Q: What does ML-r2SCAN shifted to the HSE06 gap give for Sc2TeO6 (Pnnm, orthorhombic)?
A: The onset of direct absorption at 10 per μm is 5.93 eV.

Q: What does ML-r2SCAN+rVV10 give for Sr4SbAs2 (I-42d, tetragonal)?
A: The permittivity at 633 nm (ε2) is 0.1.